Estimates, from a fitted model

Columns: ML-estimated band gap [eV]; ML-estimated total thermal conductivity [W/(cm K)]
La2CoSO6, 2.74, 0.0211
RbGd0.1Dy1.9CuSe4, 1.63, 0.0116
tetragonal Ge2K6O7 (P-42_1m), 4.46, 0.0170
Al3CdO6Rb, 4.75, 0.0269
Ag2S3Si, 2.77, 0.00274
Zr0.97S0.15Se1.85, 1.08, 0.0435
InScSe3, 1.49, 0.0174
Na4.8Li0.2AlSe4, 3.04, 0.0105